compound	method	n-SBH [eV]
CuPd(110)/K-terminated KMgF3(001) interface	ML-r2SCAN+rVV10 with HSE06 band edges	5.6
Pt(001) on NaCl(001) (rock salt structure)	ML-r2SCAN+rVV10 with HSE06 band edges	3.4
Ir(001)/MgF2(110) interface	ML-r2SCAN+rVV10 with HSE06 band edges	3.6
Au(111)/quartz-structured GeO2(0001) interface	ML-r2SCAN+rVV10 with HSE06 band edges	0.8
RuAl(110)/CaF2(111) interface	ML-r2SCAN+rVV10 with HSE06 band edges	3.6
Ga(010)/Si2N2O(110) interface	ML-r2SCAN+rVV10 with HSE06 band edges	4.0
Al3Sc(111)/Sc2O3(110) interface	ML-r2SCAN+rVV10 with HSE06 band edges	1.6
In(101) on Al2O3(100) (β-gallia structure)	ML-r2SCAN+rVV10 with HSE06 band edges	2.4
Sn(100)/Ta2O5(110) interface	ML-r2SCAN+rVV10 with HSE06 band edges	1.7
Cd(0001)/MoO3(100) interface	ML-r2SCAN+rVV10 with HSE06 band edges	0.4
Cu(111) on LaScO3(001) (orthorhombic perovskite structure)	ML-r2SCAN+rVV10 with HSE06 band edges	2.5
Nb(110)/bixbyite-structured In2O3(110) interface	ML-r2SCAN+rVV10 with HSE06 band edges	-0.6
RuAl(110)/SrF2(111) interface	ML-r2SCAN+rVV10 with HSE06 band edges	3.3
Cu(111) on LaPO4(001) (monazite structure)	ML-r2SCAN+rVV10 with HSE06 band edges	3.3
Ga(010) on LaInO3(100) (orthorhombic perovskite structure)	ML-r2SCAN+rVV10 with HSE06 band edges	1.1
Ir(111) on BaO-ended BaSnO3(001) (cubic perovskite structure)	ML-r2SCAN+rVV10 with HSE06 band edges	0.3